Machine-learning estimates, not calculations

| compound | method | remark | work of separation [J/m²] |
|---|---|---|---|
| Pm$\bar{3}$m TiRu (100) covered by R$\bar{3}$m PdCoO$_{2}$ (01$\bar{1}$5) | ML-r2SCAN+rVV10 | - | 4.8 |
| F$\bar{4}$3m TiNiSn (100) covered by Fm$\bar{3}$m PbS (100) | ML-r2SCAN+rVV10 | - | 1.86 |
| F$\bar{4}$3m InSb (111)A covered by P6$_{2}$22 NbSi$_{2}$ (0001) | ML-r2SCAN+rVV10 | this method failed a lab check: work of separation | 1.63 |
| P42/mnm IrO2(100) on Fm-3m K2S(110) | ML-r2SCAN+rVV10 | this method failed a lab check: work of separation | 1.29 |
| Pm$\bar{3}$m KMgF$_{3}$ (110) covered by P4$_{2}$/mnm SnO$_{2}$ (100) | ML-r2SCAN+rVV10 | - | 1.55 |
| Cmcm CsCuO(110) on F-43m ZnSe(110) | ML-r2SCAN+rVV10 | - | 0.27 |
| P$\bar{6}$2m TaN (11$\bar{2}$0) covered by I4/mmm TaNi$_{2}$ (112) | ML-r2SCAN+rVV10 | - | 3.37 |
| P6/mmm YSi$_{2}$ (10$\bar{1}$0) covered by Im$\bar{3}$m Li (111) | ML-r2SCAN+rVV10 | - | 1.95 |
| Ta (110) on a ZnF$_{2}$ (110) substrate | ML-r2SCAN+rVV10 | this method failed a lab check: a work of adhesion's change between two substrates | 1.44 |
| F$\bar{4}$3m SiGe (110) covered by P$\bar{4}$m2 Ga$_{2}$AsP (100) [zincblende (110)] | ML-r2SCAN+rVV10 | - | 2.58 |
| Pm$\bar{3}$m AuZn (100) covered by Fm$\bar{3}$m Ca (100) | ML-r2SCAN+rVV10 | - | 2.61 |
| Fm$\bar{3}$m Co$_{2}$MnSi (110) covered by Fm$\bar{3}$m Co$_{2}$FeAl (100) | ML-r2SCAN+rVV10 | - | 4.61 |
| Pm$\bar{3}$m KMgF$_{3}$ (110) covered by Fm$\bar{3}$m Co (110) | ML-r2SCAN+rVV10 | this method failed a lab check: work of separation | 0.51 |
| Pt (111) on a LiF (110) substrate | ML-r2SCAN+rVV10 | this method failed a lab check: a work of adhesion's change between two substrates | 0.62 |
| P4$_{2}$/ncm AuI (001) covered by Fd$\bar{3}$m TiW (100) [bcc (100)] | ML-r2SCAN+rVV10 | this method failed a lab check: work of separation | 1.41 |
| In (101) on a Na$_{2}$O (110) substrate | ML-r2SCAN+rVV10 | this method failed a lab check: a work of adhesion's change between two substrates | 1 |